Surrogate-model predictions for real and hypothetical materials:

When the (01$\bar{1}$2) surface plane of rhombohedral LiCaI$_3$ (R$\bar{3}$, No. 148) (from the bulk band edges) is calculated with ML-r²SCAN+rVV10, the ionization potential (IP) is 6.7 eV.
We ran ML-HSE06 on the (1 1 1) surface plane of monoclinic Ca$_2$K$_2$O$_3$ (C2/m, No. 12) (from the bulk band edges) and found that its ionization potential (IP) is 3.3 eV.